# ML estimates for possibly hypothetical materials

Formula, Symmetry, Functional, ΔE_ads(CO) at the RPBE level [eV]
In1 Ru2 Sb5 (60-1), "C2/m, #12", ML-RPBE, -1.50